Crystal & Space group & System & Method & Remark & Result \\
\hline
film of CaNb$_{2}$O$_{4}$(011) on SnO$_{2}$(100) & - & - & ML-r2SCAN+rVV10 with HSE06 band edges & - & valence band offset of CaNb$_{2}$O$_{4}$ with respect to SnO$_{2}$ 3.41 eV \\
CuGaSe$_{2}$(110) grown on trigonal SiO$_{2}$(01$\bar{1}$1) & - & - & ML-r2SCAN+rVV10 & this method failed a lab check & separation work 0.84 J/m2 \\
CaSc$_{2}$S$_{4}$ & Pnma & Li substitutional on Ca & ML-r2SCAN with HSE06 band edges & further charges may be stable & E(0/-) - E$_{VBM}$ 0.05 eV \\
Zr5Ta4C5N4 & R-3m & - & ML-r2SCAN meta-GGA & - & plasma energy 5.12 eV \\
NaH & Pm$\bar{3}$m & - & ML-r2SCAN meta-GGA & - & high-frequency relative permittivity 3.09 \\
LaGa$_{5}$Bi & P4/nmm & (001)-oriented surface & ML-r2SCAN meta-GGA & - & workfunction 4.20 eV \\
a-Si$_{0.75}$Ta$_{0.14}$Ti$_{0.11}$O$_{1.19}$N$_{0.586}$ & - & - & an ML model of a learned potential & - & volumetric mass density 3.48 g cm⁻³ \\
MgSi & Pbca & (010)-oriented surface, from the bulk band edges & ML-HSE06 hybrid DFT & - & ionization energy 4.05 eV \\
La(111) on top of SiO$_{2}$(001) (α-cristobalite structure) & - & - & ML-r2SCAN+rVV10 with HSE06 band edges & - & n-SBH 2.47 eV \\
V12PdSn3 & Pmmm & - & ML-HSE06 hybrid DFT & - & predicted band gap 0.00 eV \\
YMg5Ir6 & P2/m & - & ML-r2SCAN meta-GGA & - & plasma energy 6.13 eV \\
Li$_{2}$MnB$_{4}$H & R$\bar{3}$m & - & ML-r2SCAN meta-GGA & - & E$_{f}$ -0.26 eV atom⁻¹ \\